Machine-learning estimates, not calculations

Nb-ended NbB$_{2}$(0001) covered by Sc(0001) / ML-predicted r2SCAN+rVV10 (remark: this method has passed no lab check, and failed one on pairs that react) / work of separation 4.05 J/m²
film of LiTl(100) (Pm$\bar{3}$m) on TmAu(100) (Pm$\bar{3}$m) / ML-predicted r2SCAN+rVV10 / work of separation 2.25 J/m²
film of K(110) (Im$\bar{3}$m) on Ca$_{2}$Al$_{2}$O$_{5}$(010) (Ima2) / ML-predicted r2SCAN+rVV10 (remark: this method failed a lab check: work of separation) / work of separation 0.65 J/m²
film of V$_{2}$GaC(0001) (P6$_{3}$/mmc) on Cr$_{2}$AlC(0001) (P6$_{3}$/mmc) / ML-predicted r2SCAN+rVV10 / work of separation 6.76 J/m²
quartz-type GeO$_{2}$(0001) covered by Pt$_{3}$Sn(111) / ML-predicted r2SCAN+rVV10 (remark: this method failed a lab check: a work of adhesion's change between two substrates) / work of separation 0.5 J/m²
film of V$_{3}$Sb(110) (Pm$\bar{3}$n) on Ti(0001) (P6$_{3}$/mmc) / ML-predicted r2SCAN+rVV10 / work of separation 4.91 J/m²
film of HgIn(01$\bar{1}$2) (R$\bar{3}$m) on V$_{2}$O$_{5}$(001) (P2$_{1}$/m) / ML-predicted r2SCAN+rVV10 (remark: this method failed a lab check: work of separation) / work of separation 0.91 J/m²
Fm-3m Be2C(111) on Fm-3m Li2Te(111) / ML-predicted r2SCAN+rVV10 / work of separation 0.34 J/m²
film of La(111) (Fm$\bar{3}$m) on Ga$_{2}$O$_{3}$(0001) (R$\bar{3}$c) / ML-predicted r2SCAN+rVV10 (remark: this method failed a lab check: work of separation) / work of separation 2.6 J/m²
film of BaHCl(001) (P4/nmm) on BaS$_{3}$(001) (P$\bar{4}$2$_{1}$m) / ML-predicted r2SCAN+rVV10 / work of separation 0.24 J/m²
P-31c Ti6O(10-10) on Cmcm SnSe(111) / ML-predicted r2SCAN+rVV10 (remark: this method failed a lab check: work of separation) / work of separation 3.31 J/m²
film of Ti$_{5}$Si$_{3}$(0001) (P6$_{3}$/mcm) on FePt(100) (P4/mmm) / ML-predicted r2SCAN+rVV10 / work of separation 4.52 J/m²
P-4m2 Si3Ge(112) [diamond structure (110)] on I41/a SrMoO4(001) / ML-predicted r2SCAN+rVV10 / work of separation 0.82 J/m²
C49-type TiSi$_{2}$(111) covered by Ce(111) / ML-predicted r2SCAN+rVV10 (remark: this method has passed no lab check, and failed one on pairs that react) / work of separation 2.9 J/m²
R-3m Sr2NI(11-20) on Fdd2 Au2O3(100) / ML-predicted r2SCAN+rVV10 / work of separation 2.3 J/m²
P4/mbm Mo3B2(110) on R-3m KHoS2(10-14) / ML-predicted r2SCAN+rVV10 (remark: this method failed a lab check: work of separation) / work of separation 1.76 J/m²
film of Mo(111) (Im$\bar{3}$m) on InSb(111)A (F$\bar{4}$3m) / ML-predicted r2SCAN+rVV10 (remark: this method failed a lab check: work of separation) / work of separation 2.84 J/m²
film of Co$_{2}$AlSi$_{2}$(0001) (P$\bar{3}$m1) on TaS$_{2}$(0001) (P6$_{3}$/mmc) / ML-predicted r2SCAN+rVV10 / work of separation 1.04 J/m²
P63/m Nb3Se4(11-20) on I4/mmm HfH2(101) / ML-predicted r2SCAN+rVV10 / work of separation 1.02 J/m²
film of ZrSi$_{2}$(001) (Cmcm) on Ti$_{3}$Al(10$\bar{1}$0) (P6$_{3}$/mmc) / ML-predicted r2SCAN+rVV10 / work of separation 3.85 J/m²
film of NdPt$_{2}$(100) (Fd$\bar{3}$m) on ZrMo$_{2}$(100) (Fd$\bar{3}$m) / ML-predicted r2SCAN+rVV10 / work of separation 4.88 J/m²
film of ZrMo$_{2}$(110) (Fd$\bar{3}$m) on TlI(010) (Cmcm) / ML-predicted r2SCAN+rVV10 (remark: this method failed a lab check: work of separation) / work of separation 1.14 J/m²
film of V$_{3}$B$_{4}$(001) (Immm) on SiO$_{2}$(001) (I$\bar{4}$2d) / ML-predicted r2SCAN+rVV10 (remark: this method failed a lab check: work of separation) / work of separation 2.32 J/m²
film of NiAl(110) (Pm$\bar{3}$m) on NaYS$_{2}$(10$\bar{1}$4) (R$\bar{3}$m) / ML-predicted r2SCAN+rVV10 (remark: this method failed a lab check: work of separation) / work of separation 0.76 J/m²
film of MgSiN$_{2}$(100) (Pna2$_{1}$) on CaCN$_{2}$(11$\bar{2}$0) (R$\bar{3}$m) / ML-predicted r2SCAN+rVV10 / work of separation 1.27 J/m²
film of Sr$_{2}$NBr(0001) (R$\bar{3}$m) on GaP(111)B (F$\bar{4}$3m) / ML-predicted r2SCAN+rVV10 / work of separation 0.28 J/m²
V-ended V$_{3}$Si(111) covered by Ni(111) / ML-predicted r2SCAN+rVV10 (remark: this method has passed no lab check, and failed one on pairs that react) / work of separation 4.45 J/m²
Fm-3m ScSe(100) on Pm-3n V3Sb(100) / ML-predicted r2SCAN+rVV10 / work of separation 1.78 J/m²
film of Bi$_{4}$Se$_{3}$(0001) (R$\bar{3}$m) on HoHg(111) (Pm$\bar{3}$m) / ML-predicted r2SCAN+rVV10 / work of separation 2.52 J/m²
film of Sc$_{5}$Si$_{3}$(0001) (P6$_{3}$/mcm) on CaGe$_{2}$O$_{5}$(010) (P$\bar{1}$) / ML-predicted r2SCAN+rVV10 (remark: this method failed a lab check: work of separation) / work of separation 2.11 J/m²
film of Li$_{2}$Te(110) (Fm$\bar{3}$m) on HfSe$_{2}$(0001) (P$\bar{3}$m1) / ML-predicted r2SCAN+rVV10 / work of separation 0.26 J/m²
film of MgAg(110) (Pm$\bar{3}$m) on Cu$_{15}$Si$_{4}$(100) (I$\bar{4}$3d) / ML-predicted r2SCAN+rVV10 / work of separation 2.44 J/m²